crystal	functional	remark	effective metal work function [eV]
SiO2 with a CdZr metal gate	ML-DFT-r2SCAN	a learned potential made the glass; this method failed a lab check	3.72
HfO2 with a largely disordered WY metal gate, interfacial oxygen 7 nm⁻²	ML-DFT-r2SCAN	a learned potential made the glass; this method failed a lab check	3.34
ZrO2 with a V3Os metal gate	ML-DFT-r2SCAN	a learned potential made the glass; this method failed a lab check	4.02
crystalline Sc3Hf on amorphous ZrO2	ML-DFT-r2SCAN	a learned potential made the glass; this method failed a lab check	3.48